Surrogate-model predictions

When the orthorhombic AuSn4(110)/tetragonal TaTe4(100) interface is calculated with ML-r²SCAN+rVV10, the work of separation is 0.58 J/m².
We ran ML-r²SCAN+rVV10 on the hexagonal Ta4AlC3(0001)/cubic Cu3Au(110) interface and found that its work of separation is 3.79 J/m².
When the hexagonal MoP(10-11)/orthorhombic Pd7Se4(010) interface is calculated with ML-r²SCAN+rVV10, the work of separation is 2.83 J/m².
When the tetragonal CuAl2(101)/tetragonal Gd2BiO2(001) interface is calculated with ML-r²SCAN+rVV10, the work of separation is 2.02 J/m².